Throughout this document, values are a machine-learned model's estimates of what the named functional would produce, not calculations or measurements. Some random noise has been added.

The value we adopt for the estimated HSE06 binding energy (neutral pair relative to its separate neutral parts, positive if bound) of a single Cl interstitial immediately neighbouring one Cd atom in place of a host Si atom in silicon is 1.2 eV.
For the relaxed separation work for the interface between TiN(001) and ReB2(11-20) (rhenium diboride structure) containing an amount of Mg equivalent to 0.58 ML (remark: this method has passed no lab check, and failed one on pairs that react), the estimated r2SCAN+rVV10 value is about 1.67 J/m2.
Based on estimated r2SCAN+rVV10, the separation energy per unit area (after relaxation, impurity kept on the side that minimizes the energy) for Cu(001)/W5Si3(101) (W5Si3 structure) with 7.7 atoms of Cl per square nanometre between film and substrate (remark: this method has passed no lab check, and failed one on pairs that react) is estimated at 1.0 J/m².
In estimated r2SCAN, the interfacial work of separation (both surfaces relaxed, impurity retained by the one that binds it more strongly) associated with Cd(0001) on B-ended ScB2(11-21) (aluminium diboride structure) with S impurities at 1.3e15 cm⁻² between them (remark: not checked against measurements) is about 0.4 J/m².
According to estimated r2SCAN, the relaxed work of separation (impurity left on the energetically preferred surface) for a layer of Sc(0001) on a substrate of VB(101) (CrB structure) with Mn at a coverage of 0.14 ML sandwiched between them (remark: not checked against measurements) equals 3.64 J/m2.
What does estimated HSE06 give for the pair binding energy of a defect pair in SnO2 (P42/mnm) with one Mo atom in place of a host Sn atom next to C at a site normally held by Sn (remark: all defects neutral)? 1.76 eV.
The estimated r2SCAN+rVV10 functional places the work of separation after relaxation for a layer of Au(001) on a substrate of Li2O(110) (antifluorite structure) with 7.9e14 atoms/cm² of S sandwiched between them (remark: this method failed a lab check: a work of adhesion's change between two substrates) at 0.85 J/m2.
We report the estimated r2SCAN dopant segregation energy (best interface site relative to the semiconductor interior, negative if the interface is preferred) for the S_i defect at the plane of contact between Zr2Si and SiGe(110) (remark: an idealized interface) as -3.0 eV.
Entry for W2C(111) (ζ-Fe2N structure) covered first with Cl at a coverage of 0.36 ML and then with Pd(001) (remark: this method has passed no lab check, and failed one on pairs that react): estimated r2SCAN+rVV10 relaxed separation energy per unit area = 1.12 J/m2.
The film-substrate work of separation (including relaxation, with the impurity remaining on the surface where it is more stable) that estimated r2SCAN assigns to the W(110)/TiN(110) (rock salt structure) interface with a sheet density of 1.1e15 O atoms per cm² (remark: not checked against measurements) is 2.2 J/m2.
Evaluating the relaxed work of separation (impurity left on the energetically preferred surface) for NiAl(110) on baddeleyite-type HfO2(111) with an amount of B equivalent to 1/3 ML where the two meet (remark: not checked against measurements) with estimated r2SCAN gives 1.5 J/m2.
Turning to P at a site normally held by Ge at the junction of Zr3Si2 (U3Si2 type) and Ge(111) (remark: an idealized interface), the estimated r2SCAN segregation energy (energy change on moving the dopant from inside the semiconductor to its most stable interface site) amounts to about -2.3 eV.
Property: defect binding energy (pair and separate parts all uncharged, positive means bound); system: Ga substituting for Ge and Ag at an interstitial site side by side in SiGe; estimated HSE06 value: 0.78 eV.
If estimated HSE06 is used for an extra Ni atom between lattice sites and the B_i defect side by side in La2O3 (P-3m1) (remark: all defects neutral), the resulting pairwise binding energy is about 1.8 eV.
For a complex of H on the N sublattice and one Au atom in an interstitial position at nearest-neighbour separation in bulk hexagonal BN, the binding energy (cost of moving the two defects far apart, all species neutral) at the estimated HSE06 level of theory is 4.12 eV.
With estimated HSE06, the binding energy (energy released when two neutral defects form a neutral pair) for the nearest-neighbour configuration of an interstitial F atom and the Re-on-Ge substitution in Ge (Fd-3m) is 1.6 eV.
For the interface between Ag(001) and ZrO2(001) (tetragonal zirconia structure) containing B impurities at 1.1e15 cm⁻² (remark: not checked against measurements), estimated r2SCAN gives the film-substrate work of separation (including relaxation, with the impurity remaining on the surface where it is more stable) as 0.8 J/m².
Density functional theory with estimated HSE06 puts the pairwise binding energy for the Pt_i defect in the first coordination shell of Br on the O sublattice in Al2O3 (C2/m) (remark: all defects neutral) at -0.7 eV.
